Surrogate-model predictions

P21/c MoO2(010) on Pnma SrCaGe(001) by ML-predicted r2SCAN+rVV10 (remark: this method failed a lab check: work of separation) → interfacial work of separation 1.52 J m⁻²